compound  theory  remark  separation work [J/m2]
interface between Fe(110) and B-terminated VB2(0001) (aluminium diboride type)  ML-r2SCAN+rVV10  this method failed a lab check  5.05
interface between Al3Sc(111) and Ta-terminated Ta2AlC(0001) (211 MAX type)  ML-r2SCAN+rVV10  this method failed a lab check  4.02